Surrogate-model predictions

surrogate r2SCAN+rVV10 predicts that the NiSi(111)/HfSe3(001) interface (remark: this method failed a lab check: work of separation) has a work of separation of 1.14 J/m².
surrogate r2SCAN+rVV10 predicts that the ScAl3(111)/PaIr3(111) interface has a work of separation of 4.27 J/m².
surrogate r2SCAN+rVV10 gives a film of Al(001) on ZnWO4(010) (wolframite type) (remark: this method failed a lab check: a work of adhesion's change between two substrates) a work of separation of 1.08 J/m².
surrogate r2SCAN+rVV10 gives Pd(001) on TiSi(210) (FeB structure) (remark: this method has passed no lab check, and failed one on pairs that react) a work of separation of 4.21 J/m².
surrogate r2SCAN+rVV10 predicts that the Ti2O3(11-20)/Er(0001) interface has a work of separation of 2.82 J/m².
surrogate r2SCAN+rVV10 predicts that P63/mmc Nb2GaC(0001) on Pm-3m NdHg(100) has a work of separation of 3.04 J/m².
surrogate r2SCAN+rVV10 gives the Sb(0001)/Pd2B(110) interface a work of separation of 1.23 J/m².
surrogate r2SCAN+rVV10 predicts that the Pd4Se(100)/VIr3(110) interface has a work of separation of 4.46 J/m².
surrogate r2SCAN+rVV10 gives the Pd2Si(10-10)/Pt(111) interface a work of separation of 3.9 J/m².
surrogate r2SCAN+rVV10 predicts that the YSi(010)/CaPtO3(010) interface (remark: this method failed a lab check: work of separation) has a work of separation of 4.65 J/m².
surrogate r2SCAN+rVV10 gives the Nb3Sn(110)/TaB2(10-11) interface a work of separation of 4.35 J/m².
surrogate r2SCAN+rVV10 gives the LaPt2(100)/Re(10-10) interface a work of separation of 3.52 J/m².